Predictions of a model fitted to DFT for materials that may not exist (not first-principles results):

According to ML-DFT-r2SCAN, glassy FeNaCo (atomic ratio Fe:Na:Co = 41:31:28) (remark: a learned potential made the glass) has a dens. of 4.91 g cm⁻³.

According to ML-DFT-r2SCAN, a (210)-oriented InMg8Cu4 surface [I4/mmm] has a surface energy σ of 0.97 J/m².

At the ML-DFT-HSE06 level, GaAsTeSe glass (atomic ratio Ga:As:Te:Se = 19:20:13:48) (remark: a learned potential made the glass) shows a predicted band gap excluding tail states of 1.91 eV.

According to ML-HSE06 on a learned potential's paths, O migration by the interstitial mechanism in TbGaO3 [Pnma] (path: the easiest) has a migration barrier of 0.57 eV.

According to ML-DFT-r2SCAN, the (110) surface plane of WN2 (tungsten dinitride) [Fd-3m] has an ionization potential of 6.08 eV.

At the ML-r2SCAN+rVV10 level, Ta25.1Ti4.1O70.8 glass (remark: a learned potential made the glass) shows a dens. of 7.11 g cm⁻³.

According to ML-r2SCAN+rVV10, NaLiCa2Cl6 [R3] has a CBM effective mass of 0.50 m0.

At the ML-DFT-HSE06 level, a Zn_Ga center in Ga2Te3 (gallium(III) telluride) [Cc] (remark: further charges may be stable) shows an acceptor ionization energy (0/-) of 0.03 eV.

According to ML-r2SCAN+rVV10 with HSE06 band edges, single-layer InSe/CoSi2(111) (remark: this method failed a lab check) has a φ_Bn of 0.74 eV.

At the ML-DFT-r2SCAN level, CaCe3Si2Os2 [P63/mmc] shows a ΔH_f of -0.54 eV per atom.

At the ML-DFT-r2SCAN level, Sr2HoMgO6 [P21/c] shows a ΔH_f of -2.80 eV per atom.

At the ML-DFT-r2SCAN level, HfAl2SiGe2B2 [I4/mmm] shows a modulus of elasticity in shear of 83 GPa.

According to ML-DFT-HSE06, Mg20.4Si16.7Al3.7O59.3 glass (remark: a learned potential made the glass) has a predicted E_g including tail states of 5.31 eV.

At the ML-DFT-HSE06 level, Si on P's site in Ag6AsPS8 [P3m1] (remark: further charges may be stable) shows a (+/0) donor level above the valence band of 0.04 eV.

According to ML-DFT-r2SCAN, Na3Ca4Zn2Hg2 [P4/mmm] has a bulk modulus K of 21.6 GPa.

At the ML-DFT-r2SCAN level, RuW7S16 [Amm2] shows a CBM effective mass of 1.79 m0.